Within ML-r2SCAN, quasi-harmonic to first order, La2NbSi12 (Pm-3n, cubic) is found to have an αV/3 at 300 K (r2SCAN) of 11.3 ppm/K.

Er6Lu3Cr2C7 (P42/mnm) was studied in ML-DFT (r2SCAN), where its bulk modulus K equals 109 GPa.

Within ML-DFT (r2SCAN), RaClF (Cmmm, orthorhombic) is found to have an ε∞ of 2.77.

Mo3Si(100) on OsSb2(010) was studied in ML-r2SCAN+rVV10 with HSE06 band edges (remark: this method failed a lab check), where its Schottky barrier to the conduction band equals 0.08 eV.

Within ML-DFT (r2SCAN), V5MoC5 (C2/m) is found to have a bulk modulus K of 285 GPa.

CoOs on amorphous ZrO2 was studied in ML-DFT (r2SCAN) (remark: a learned potential made the glass; this method failed a lab check), where its effective work function equals 4.53 eV.

an AlP(100)/cubic GeTe(100) stack, lattice match 2 was studied in ML-r2SCAN+rVV10 (remark: this method failed a lab check), where its work of separation (WoS) equals 1.16 J/m2.

Within ML-r2SCAN+rVV10, a (101)-oriented K6Ti2OS6 surface (P21/c, monoclinic) is found to have a surface energy of 0.33 J/m2.

Within ML-DFT (r2SCAN), Ru alloyed with Se (T = 700 K) is found to have an intergranular segregation free energy of -1.21 eV.

Within ML-hybrid DFT (HSE06), non-crystalline Te0.54Ga0.46 (remark: a learned potential made the glass) is found to have an estimated band gap excluding tail states of 1.81 eV.

Within ML-r2SCAN with HSE06 band edges, an Y5Ge3/β-Ga2O3(010) Schottky junction (remark: this method failed a lab check) is found to have a Schottky barrier to the conduction band of 0.09 eV.

Within ML-r2SCAN+rVV10 with HSE06 band edges, the ZrN(100)/single-layer PtTe2 contact (remark: this method failed a lab check) is found to have a Schottky barrier to the conduction band of 0.60 eV.

Pd7As (Fm-3m, cubic) was studied in ML-r2SCAN+rVV10, where its E_f equals -0.12 eV per atom.

Within ML-r2SCAN+rVV10, a (110)-oriented FrInSe2 surface (I-4m2, tetragonal) is found to have a surface energy of 0.35 J/m2.

Within ML-r2SCAN+rVV10, AuPClF3 (Pnma, orthorhombic) is found to have a modulus of rigidity of 5.2 GPa.

Within ML-r2SCAN+rVV10, a (01-18)-oriented Ca6OBr3F7 surface (R32, rhombohedral) is found to have a valence band maximum below the vacuum level of 5.74 eV.

Within ML-HSE06+SOC, In0.25Ga0.75As0.75Sb0.25/In0.5625Al0.0625Ga0.375As0.5625P0.4375 on InP(001) (remark: this method failed a lab check) is found to have a valence band lineup (first layer measured from the second layer) of 0.42 eV.

Within an ML model of the study of adsorption in HSE06+D4 (starting from r2SCAN's structures), a (001)-oriented Ga2SiSe surface (I-42d, tetragonal) is found to have a ΔE_ads of O (HSE06-D4) of 0.01 eV.

Within ML-r2SCAN with HSE06 band edges, HfSi2 on diamond(110) (remark: this method failed a lab check) is found to have a Schottky barrier to the conduction band of 4.24 eV.

Within ML-DFT (r2SCAN), Ta2Cr3Pd6Sn (P-3m1, trigonal) is found to have a resistivity ρ at 300 K of 75 micro-ohm cm.

the Cr(110)/single-layer ZrNCl contact was studied in ML-r2SCAN+rVV10, where its unrelaxed work of separation W_sep equals 0.88 J/m2.

Within ML-r2SCAN+rVV10 with HSE06 band edges, HoAs(100) on LaCrO3(100) (remark: this method failed a lab check; 4f levels left out) is found to have a Schottky barrier to the conduction band of 1.65 eV.

Within ML-DD-RSH-CAM, an antimony-for-germanium substitution (Sb_Ge) in Ge2ON2 (Cmc21, orthorhombic) (remark: further charges may be stable) is found to have a trap level Et − Ev (0/1-) of 4.52 eV.

amorphous Sb27Te64Se9 was studied in ML-r2SCAN+D3 (remark: a learned potential made the glass), where its estimated band gap excluding tail states equals 0.90 eV.

a ZrN(100)/CdF2(111) stack was studied in ML-r2SCAN+rVV10 (remark: this method failed a lab check), where its work of separation (WoS) equals 1.74 J/m2.

Within ML-HSE06+SOC, the InAs/Al0.125Ga0.875As0.125P0.875 heterojunction, coherently strained to (001)-oriented InP (remark: this method failed a lab check) is found to have a conduction band lineup (second layer measured from the first layer) of 0.56 eV.

Within ML-HSE06+SOC, Al0.875Ga0.125As/Ge on Si0.125Ge0.875(001) (remark: this method failed a lab check) is found to have a conduction band lineup (second layer measured from the first layer) of -0.02 eV.

amorphous La59Zr37Ge4 oxide was studied in ML-r2SCAN+rVV10 (remark: a learned potential made the glass), where its mass density equals 5.91 g/cm^3.

Fd-3m LaNi2(110) on F-43m YNiSb(110) was studied in ML-r2SCAN+rVV10 with HSE06 band edges (remark: this method failed a lab check), where its Schottky barrier to the conduction band equals 0.29 eV.

Within ML-DFT (r2SCAN), Hf8CrReSb12Os11 (Im-3, cubic) is found to have an ωp of 1.86 eV.

Within ML-r2SCAN0, Na3Ca2SbO6 (C2/m, monoclinic) (remark: without LO-TO splitting) is found to have a top zone-centre optical mode of 604 cm-1.

Sr3Ag4Sn4 (Immm, orthorhombic) was studied in ML-DFT (r2SCAN), where its E_f equals -0.46 eV per atom.